Calculated results with some random noise added

approximate HSE06 predicts that substitutional titanium on the hafnium sublattice beside a sulfur atom occupying an oxygen site in monoclinic HfO2 has a binding energy (positive if they attract) (S_O(0) + Ti_Hf(0) → S_O–Ti_Hf(0)) of 0.41 eV. approximate HSE06 gives Ga replacing a Si atom next to a K atom at an interstitial site in α-quartz SiO2 a binding energy for all-neutral constituents of 7.35 eV.